Machine-learning estimates, not calculations

Q: What does surrogate hybrid DFT (HSE06) give for C on B's site next to Mo on B's site in h-BN in P63/mmc (remark: shallow levels aren't counted)?
A: The ε(1+/2+) − E_v is 2.1 eV.

Q: What does surrogate DFT (r2SCAN) give for Pd migration by the interstitial mechanism in CdTe in F-43m (zinc-blende, charge 0)?
A: The migration barrier is 0.41 eV.

Task: estimate the ML-hybrid DFT (HSE06) result for the nitrogen-beryllium pair (N_Si–Be_Si) in 4H-SiC in P63mc (remark: shallow levels aren't counted).
Answer: ε(0/1+) − E_v 0.02 eV

Q: What does estimated hybrid DFT (HSE06) give for the vacancy-carbon pair (v_Y–C_Y) in bixbyite Y2O3?
A: The binding energy E_b (energy cost of separating the pair) for (C_Y–v_Y)^{4-} formed from C_Y^{1-} + v_Y^{3-} is 0.12 eV.

Q: What does ML-predicted hybrid DFT (HSE06) give for interstitial Be next to interstitial Cl in wurtzite GaN in P63mc?
A: The binding energy E_b (energy cost of separating the pair) for neutral defects is 2.23 eV.

Q: What does ML-predicted hybrid DFT (HSE06) give for Ti on In's site next to Zr on In's site in zinc-blende InP in F-43m?
A: The binding energy E_b (energy cost of separating the pair) for neutral defects is 0.01 eV.

Q: What does ML-predicted hybrid DFT (HSE06) give for the lithium-germanium pair (Li_i–Ge_i) in Ge-I (remark: shallow levels aren't counted)?
A: The ε(1+/3+) − E_v is 0.05 eV.

Task: estimate the surrogate hybrid DFT (HSE06) result for a vanadium interstitial neighboring cadmium on the hafnium site in HfO2 in Pca21 (remark: shallow levels aren't counted).
Answer: ε(1+/3+) − E_v 0.53 eV